Estimates, from a fitted model

# ML-estimated phonon thermal conductivity [W m⁻¹ K⁻¹]
SbGeSe3, 1.07
FePdBi6, 0.93
tetragonal Sb2ZnGe (#122), 7.1
BaSn7P12, 2.43
ScAgTe2, 0.76
CaSr2Sb2, 1.43
GdZnPt, 2.98
Zr5Mn3CdSb6, 3.37